Predictions of a model fitted to DFT:

According to ML-r2SCAN with HSE06 band edges, the Ga_In defect in InGa2CuTeS3 (Pna21) (in the growth that favours it most) (remark: further charges may be stable) has a defect formation energy E^f for a mid-gap Fermi level of 0.16 eV.
At the ML-r²SCAN level, CuPtIrS4 (Imma) shows a conduction-band effective mass of 0.43 m_e.
At the ML-r²SCAN level, AlPd9Hg2 (I4/mmm) shows a predicted E_gap of 0.00 eV.
At the ML-r2SCAN+rVV10 level, C34H28O16 (P-1) shows a G of 6.6 GPa.
At the ML-r²SCAN level, Y6C2O2N (C2/m) shows a predicted E_gap of 0.00 eV.
At the ML-HSE06 level, MnTiN2 (P4/mmm) shows a predicted E_gap of 0.00 eV.
At the ML-r²SCAN level, Ba in Al at 650 K shows a ΔG_seg at grain boundaries of -2.23 eV.
At the ML-r²SCAN level, HfTaMo (Imma) shows an E_f of -0.09 eV per atom.
At the ML-r²SCAN level, amorphous Mg0.68Ta0.17Si0.15O1.4 (remark: a learned potential made the glass) shows a formation energy of -2.93 eV per atom.
At the ML-r2SCAN+rVV10 level, the (0001) surface of YPu3O8 (R-3m) shows a work function φ of 5.32 eV.
According to ML-HSE06+SOC, In0.25Ga0.75As0.0625Sb0.9375/InxGa1−xAs (x = 0.5), strained to ZnTe (001) (remark: this method failed a lab check) has a barrier height for holes going from the first layer to the second layer of 0.54 eV.
At the ML-r²SCAN level, a neutral Ru vacancy in SrRu3Ga2 (P6/mmm) (Ru-rich) shows an energy of formation of 0.66 eV.
According to ML-r2SCAN+rVV10 with HSE06 band edges, cubic Fe(110) on a cubic NaCl(100) substrate, lattice match 2 (remark: this method failed a lab check) has an n-type Schottky barrier of 2.31 eV.
According to ML-r2SCAN+U, Mg and V on each other's sites in Mg2V2O7 (P21/c) (charge: 0) has a defect formation energy E_form of a closely spaced antisite pair of 3.40 eV.
At the ML-r²SCAN level, Ra4FeTaO8 (Cmmm) shows a bulk modulus K of 102 GPa.
At the ML-r2SCAN and r2SCAN+rVV10 level, Cd3Se2Br2 (P41212) shows a static dielectric constant of 9.9.
At the ML-r²SCAN level, a-SiO2/(Hg,Ag)Ox/a-HfO2 (Hg:Ag = 75:25 in the interlayer) (remark: a learned potential made the glass; this method failed a lab check; the HfO2 is largely crystalline) shows a gate threshold voltage shift of -0.802 V.
At the ML-r2SCAN+rVV10 level, single-layer PtTe2/Ru(10-10) shows an unrelaxed separation energy per unit area of 2.34 J m⁻².
At the ML-r2SCAN+rVV10 level, Sn6SeS5 (C2/m) shows a predicted E_gap of 0.00 eV.
According to ML-r2SCAN+rVV10, cubic TiN(100) with a hexagonal YSi2(11-20) overlayer (remark: this method failed a lab check) has a work of separation of 1.13 J m⁻².
According to ML-r2SCAN+rVV10 with HSE06 band edges, Ca(001) on Si3N4(10−10) (β-silicon nitride structure) has an n-type Schottky barrier of 3.02 eV.
According to ML-HSE06+SOC, GaAs1−xPx (x = 0.5)/AlAs1−xPx (x = 0.3125), strained to Si0.0625Ge0.9375 (110) (remark: this method failed a lab check) has a barrier height for holes going from the first layer to the second layer of 0.51 eV.
According to ML-HSE06, potassium permanganate (Pnma) has an electronic part of the relative permittivity (εel) of 2.79.
According to ML-HSE06, Ca2SnSe3 (Immm) has an electronic part of the relative permittivity (εel) of 8.6.
According to ML-r2SCAN+rVV10 with HSE06 band edges, α-W(111) on a B1 MgO(100) substrate, lattice match 2 (remark: this method failed a lab check) has an n-type Schottky barrier of 2.56 eV.
According to ML-r²SCAN, the Hf–Ti exchange defect in HfTi3S (Pnma) (charge: 0) has a defect formation energy E_form of a closely spaced antisite pair of 0.77 eV.
According to ML-r²SCAN, the largely disordered Sr3Nb/Al2O3 interface, with 7 O/nm² at the interface (remark: a learned potential made the glass; this method failed a lab check) has a gate electrode EWF of 3.06 eV.
At the ML-r2SCAN+rVV10 with HSE06 band edges level, monolayer BiOI on Ag(111) (remark: this method failed a lab check) shows an n-type Schottky barrier of -0.57 eV.
According to ML-r²SCAN, GaTa2AlB4 (P63/mmc) has a predicted E_gap of 0.00 eV.
At the ML-r²SCAN level, V2Nb2Ge (I4/mmm) shows an unscreened plasma frequency ωp from the r²SCAN functional of 4.00 eV.
According to ML-r²SCAN, SrY5Mg2 (Immm) has a G of 19.6 GPa.
According to ML-r2SCAN+rVV10, SrBiO2Cl (Cmcm) has a bulk modulus K of 53 GPa.